Approximate values from a learned model for materials that may not exist:

## amorphous gallium-germanium-antimony-selenium (5 at.% Ga, 14 at.% Ge, 14 at.% Sb and 67 at.% Se)
ML-r2SCAN+rVV10 results
remark: a learned potential made the glass
density: 4.60 g/cm3

## Ba2Rb3Ag4 in P2_1/c
ML-r2SCAN results
unscreened plasma frequency: 1.57 eV

## Ca4Sc3GaF20 (10-12) in P-6, from the bulk band edges
ML-HSE06 results
IP: 10.66 eV

## Sr2Ru3Si5 (010) in Ibam
ML-r2SCAN results
electron work function: 3.55 eV

## a-SiO1.71N0.19/Si
ML-r2SCAN with hybrid band edges results
remark: a learned potential made the glass; this method failed a lab check
conduction band lineup (Si1O1.71N0.19 measured from Si): 2.92 eV

## amorphous Si79Al12Ca9 oxide
ML-r2SCAN+rVV10 results
remark: a learned potential made the glass
density: 2.37 g/cm3

## SrSe4Te2Br2 in P-1
ML-r2SCAN+rVV10 results
average electron effective mass: 0.44 m₀

## Mg2NF in R-3m, Mg vacancy
ML-DD-RSH-CAM results
remark: further charges may be stable
(+/0) level relative to the valence band maximum: 1.40 eV